Predictions of a model fitted to DFT for real and hypothetical materials.

compound & symmetry & case & functional & remark & result \\
\hline
Ag1 Ca1 In4 & #63 & - & ML-r2SCAN & - & ħω_p 4.89 eV \\
Fm$\bar{3}$m LaBi (100)/F$\bar{4}$3m MgSe (110) & - & - & ML-r²SCAN+rVV10 & this method failed a lab check & ideal work of separation (W$_{sep}$) 0.53 J/m² \\
HfIr$_3$ in contact with 4H-SiC (0001) & - & - & ML-r2SCAN & - & energy per unit interface area 1.32 J/m² \\
Fddd TiSi$_2$ (001) contact on P4/nmm LaOCl (001) & - & - & ML-r²SCAN+rVV10 with HSE06 band edges & this method failed a lab check & n-type barrier height 1.16 eV \\
Nb$_3$Au in contact with GaN (10$\bar{1}$0) & - & - & ML-r2SCAN & - & energy per unit interface area 1.13 J/m² \\
Ba1 O7 Si2 Zr1 & #5 & - & ML-HSE06 & - & ε$_∞$ 3.12 \\
Bi2 S2 Se3 Sr2 & #12 & missing Bi atom, in the growth regime where the defect forms most readily & ML-r²SCAN with HSE06 band edges & further charges may be stable & ΔH$_f$ (E$_F$ = E$_{VBM}$ + E$_g$/2) 1.09 eV \\
I4$_1$/amd Sn (101) contact on P6$_3$/mmc SrAgP (0001) & - & - & ML-r²SCAN+rVV10 with HSE06 band edges & this method failed a lab check & n-type barrier height 0.94 eV \\
monolayer MoSSe (S side down) on Al(100) & - & - & ML-r²SCAN+rVV10 with HSE06 band edges & this method failed a lab check & n-type barrier height 0.39 eV \\
K4Ti9O20 & P1 & - & ML-r²SCAN+U & - & B$_0$ 96 GPa \\
2L-CuMn$_6$N$_6$Ag$_4$O$_2$ & - & - & ML-r²SCAN+rVV10 & this method failed a lab check & work of adhesion (W$_{ad}$) 0.437 J/m² \\
Ca1 H12 Pt2 Sr1 & #12 & - & ML-r2SCAN & - & m$_e$* 0.57 mₑ \\
Cu4 Ga4 Sc3(015) surface & #71 & - & ML-r2SCAN & - & work function Φ 3.99 eV \\
Sc7MoN8 & P4/mmm & - & ML-r2SCAN & - & room-temperature resistivity 45.4 uOhm cm \\
AlTlCo3S5 & P63 & - & ML-HSE06 & - & predicted VBM–CBM gap 2.14 eV \\
Al1 Mn2 Pd9 & #123 & - & ML-r2SCAN & - & B$_0$ 168 GPa \\
La2 O2 P2 Si1 & #72 & - & ML-r²SCANh & - & predicted VBM–CBM gap 1.42 eV \\
Au6 Fe1 Hf4 Re1(10$\bar{1}$0) surface & #194 & - & ML-RPBE & - & RPBE adsorption energy of H -0.67 eV \\
PdSn in contact with CdTe (001) & - & - & ML-r2SCAN & - & energy per unit interface area 0.75 J/m² \\
SiGe (Ge content 34.375%)/InAsP (P content 62.5%) on a (001) Si substrate & - & - & ML-HSE06+SOC & this method failed a lab check & conduction band offset (InAs$_{0.375}$P$_{0.625}$ relative to Si$_{0.65625}$Ge$_{0.34375}$) -0.10 eV \\
As2 Ga1 In1(100) surface & #33 & - & ML-r²SCAN+rVV10 & - & ionisation energy 5.17 eV \\
Os1 Sc1 & #221 & - & ML-r2SCAN & - & room-temperature resistivity 6.8 uOhm cm \\
Cr1 F1 O4 Tm1(100) surface & #12 & from the bulk band edges & ML-r2SCAN & 4f levels left out & ionisation energy 9.09 eV \\
Pt$_3$W gate on a-ZrO$_2$ & - & - & ML-r2SCAN & a learned potential made the glass; this method failed a lab check & effective gate work function φ$_m$,eff 4.72 eV \\